# Neural-network predictions for possibly hypothetical materials (not calculations)

We ran ML-r2SCAN+rVV10 on two-layer AcAgP2Se6 (remark: this method failed a lab check) and found that its interlayer separation energy is 0.26 J/m2.
When two-layer Mn2NiTe4 is calculated with ML-r2SCAN+rVV10 (remark: this method failed a lab check), the interlayer separation energy is 0.50 J/m2.
We ran ML-r2SCAN+rVV10 on two-layer CuCl(OH) (remark: this method failed a lab check) and found that its interlayer separation energy is 0.45 J/m2.
We ran ML-r2SCAN+rVV10 on two-layer CoO(OAg) (remark: this method failed a lab check) and found that its interlayer separation energy is 0.50 J/m2.
We ran ML-r2SCAN+rVV10 on bilayer SnTe2 (remark: this method failed a lab check) and found that its interlayer separation energy is 0.32 J/m2.
When bilayer CuBi2Se4 is calculated with ML-r2SCAN+rVV10 (remark: this method failed a lab check), the interlayer separation energy is 0.37 J/m2.
We ran ML-r2SCAN+rVV10 on bilayer NbWS4 (remark: this method failed a lab check) and found that its interlayer separation energy is 0.38 J/m2.
When bilayer Li2TeO3 is calculated with ML-r2SCAN+rVV10 (remark: this method failed a lab check), the interlayer separation energy is 0.27 J/m2.
When two-layer ThLaTe6 is calculated with ML-r2SCAN+rVV10 (remark: this method failed a lab check), the interlayer separation energy is 0.36 J/m2.
When bilayer LuS3 is calculated with ML-r2SCAN+rVV10 (remark: this method failed a lab check), the interlayer separation energy is 0.35 J/m2.
We ran ML-r2SCAN+rVV10 on two-layer CrSiTe3 (remark: this method failed a lab check) and found that its interlayer separation energy is 0.27 J/m2.
We ran ML-r2SCAN+rVV10 on two-layer Cr2N (remark: this method failed a lab check) and found that its interlayer separation energy is 0.42 J/m2.
We ran ML-r2SCAN+rVV10 on two-layer MgPTe3 (remark: this method failed a lab check) and found that its interlayer separation energy is 0.25 J/m2.
We ran ML-r2SCAN+rVV10 on bilayer SbMo2TeSe (remark: this method failed a lab check) and found that its interlayer separation energy is 0.39 J/m2.
When two-layer Nb3IrS8 is calculated with ML-r2SCAN+rVV10 (remark: this method failed a lab check), the interlayer separation energy is 0.35 J/m2.
We ran ML-r2SCAN+rVV10 on two-layer HfTiTe4 (remark: this method failed a lab check) and found that its interlayer separation energy is 0.34 J/m2.
When two-layer MoSe3 is calculated with ML-r2SCAN+rVV10 (remark: this method failed a lab check), the interlayer separation energy is 0.34 J/m2.
We ran ML-r2SCAN+rVV10 on bilayer MnI2 (remark: this method failed a lab check) and found that its interlayer separation energy is 0.20 J/m2.
We ran ML-r2SCAN+rVV10 on two-layer Ga2SeSi (remark: this method failed a lab check) and found that its interlayer separation energy is 0.32 J/m2.
We ran ML-r2SCAN+rVV10 on two-layer NiAs (remark: this method failed a lab check) and found that its interlayer separation energy is 0.49 J/m2.
When two-layer AuLiCl4 is calculated with ML-r2SCAN+rVV10 (remark: this method failed a lab check), the interlayer separation energy is 0.21 J/m2.
We ran ML-r2SCAN+rVV10 on two-layer MoCdTeO6 (remark: this method failed a lab check) and found that its interlayer separation energy is 0.55 J/m2.
When two-layer TaMnTe3 is calculated with ML-r2SCAN+rVV10 (remark: this method failed a lab check), the interlayer separation energy is 0.33 J/m2.
When bilayer Td-GdTe2 is calculated with ML-r2SCAN+rVV10 (remark: this method failed a lab check), the interlayer separation energy is 0.37 J/m2.
We ran ML-r2SCAN+rVV10 on bilayer Ta2PtS7 (remark: this method failed a lab check) and found that its interlayer separation energy is 0.32 J/m2.
When two-layer CoCl3 is calculated with ML-r2SCAN+rVV10 (remark: this method failed a lab check), the interlayer separation energy is 0.21 J/m2.
When two-layer CuBr(OH) is calculated with ML-r2SCAN+rVV10 (remark: this method failed a lab check), the interlayer separation energy is 0.39 J/m2.
We ran ML-r2SCAN+rVV10 on two-layer ZrAsS (remark: this method failed a lab check) and found that its interlayer separation energy is 0.41 J/m2.
We ran ML-r2SCAN+rVV10 on two-layer HfCoTe2 (remark: this method failed a lab check) and found that its interlayer separation energy is 0.36 J/m2.
We ran ML-r2SCAN+rVV10 on two-layer IrI3 (remark: this method failed a lab check) and found that its interlayer separation energy is 0.25 J/m2.
We ran ML-r2SCAN+rVV10 on two-layer Ta2PtSe6 (remark: this method failed a lab check) and found that its interlayer separation energy is 0.34 J/m2.
When bilayer CuS2Cl is calculated with ML-r2SCAN+rVV10 (remark: this method failed a lab check), the interlayer separation energy is 0.27 J/m2.